Properties predicted by machine learning (not calculations)

Compound & Symmetry & Theory & Result \\
\hline
Ni2MnSn & Fm-3m & ML-PBEsol & bulk modulus 165 GPa \\
Sc5SiO5(11-1) surface & C2/m & ML-r2SCAN & work function 2.91 eV \\